These calculated values have been blurred a little, so none is exact

{"compound": "bulk 2H-MoS₂", "system": "migration of the iron interstitial, charge state 0, unpaired electrons: 2", "method": "approximate HSE06", "remark": "By the program's test, r2SCAN's top is a crossing of two electronic states, and not a smooth saddle; In r2SCAN, at the highest saddle, 1.0 electrons are in levels that lie above the host's conduction edge or under 0.15 eV below it, so they may be the host's, and the defect may not hold this charge there", "migration barrier in the (0 0 1) plane [eV]": 0.67}